Surrogate-model predictions for known or invented materials (not calculations)

[ML-r2SCAN+rVV10 shifted to the HSE06 gap] K3Sc3HfS8 in P-1: Δn(λ → ∞) = 0.184
[ML-r2SCAN shifted to the HSE06 gap] Sc3O5 in P1: Δn(λ → ∞) = 0.090
[ML-r2SCAN shifted to the HSE06 gap] Lu2O5SeSr3 in No. 123: Δn(λ → ∞) = 0.0242
[ML-r2SCAN+rVV10 shifted to the HSE06 gap] ZrF4 in I4/mmm: Δn(λ → ∞) = 0.056
[ML-r2SCAN shifted to the HSE06 gap] CuEuH4K in No. 11: Δn(λ → ∞) = 0.126
[ML-r2SCAN shifted to the HSE06 gap] Sr4Pd2PtO10 in P21/c: Δn(λ → ∞) = 0.186
[ML-r2SCAN+rVV10 shifted to the HSE06 gap] Cl6Cs2KRb3 in No. 12: Δn(λ → ∞) = 0.0014
[ML-r2SCAN+rVV10 shifted to the HSE06 gap] MgSrTiS4 in P21/m: Δn(λ → ∞) = 0.096
[ML-r2SCAN+rVV10 shifted to the HSE06 gap] C5H9O3 in P21/c: Δn(λ → ∞) = 0.040
[ML-r2SCAN shifted to the HSE06 gap] Ba4ScTeTcO12 in P1: Δn(λ → ∞) = 0.065
[ML-r2SCAN shifted to the HSE06 gap] Cr3H5O16PRb4 in No. 1: Δn(λ → ∞) = 0.053
[ML-r2SCAN+rVV10 shifted to the HSE06 gap] C12H8ClP3OCr in No. 2: Δn(λ → ∞) = 0.210
[ML-r2SCAN shifted to the HSE06 gap] Mg5N6NpSc in No. 1: Δn(λ → ∞) = 0.135
[ML-r2SCAN+rVV10 shifted to the HSE06 gap] Ca3F4S3SrTe in No. 129: Δn(λ → ∞) = 0.44
[ML-r2SCAN+rVV10 shifted to the HSE06 gap] FTaTe2 in No. 160: Δn(λ → ∞) = 0.76
[ML-r2SCAN shifted to the HSE06 gap] O15SSe16Zn32 in No. 82: Δn(λ → ∞) = 0.0099
[ML-r2SCAN shifted to the HSE06 gap + spin-orbit coupling] I3LiPd in No. 11: Δn(λ → ∞) = 0.55
[ML-r2SCAN+rVV10 shifted to the HSE06 gap] CsLiPo2Zn in No. 55: Δn(λ → ∞) = 0.111
[ML-r2SCAN shifted to the HSE06 gap] F24HP3Sr4 in No. 2: Δn(λ → ∞) = 0.0175
[ML-r2SCAN shifted to the HSE06 gap] Li2LaYMo4O16 in C2221: Δn(λ → ∞) = 0.045
[ML-r2SCAN+rVV10 shifted to the HSE06 gap] FrK5Ir7Cl6F21 in C2/m: Δn(λ → ∞) = 0.146
[ML-r2SCAN+U shifted to the HSE06 gap] manganese(III) fluoride in No. 55: Δn(λ → ∞) = 0.090
[ML-r2SCAN shifted to the HSE06 gap] As4FeKO14Ti3 in No. 1: Δn(λ → ∞) = 0.112
[ML-r2SCAN shifted to the HSE06 gap] B2O6TaTl in No. 33: Δn(λ → ∞) = 0.0244